formula; space group; method; remark; result
film of TiPt3 on 4H-SiC(000-1); -; ML-r²SCAN with HSE06 band edges; this method failed a lab check; n-type barrier height 1.1 eV
AlPt2Li; P21; ML-r²SCAN; -; unscreened plasma frequency 4.2 eV
film of BaGe on InGaP2(001); -; ML-r²SCAN with HSE06 band edges; this method failed a lab check; n-type barrier height 0.7 eV
TaO3H; Fdd2; ML-r²SCAN; -; hole effective mass 2.4 mₑ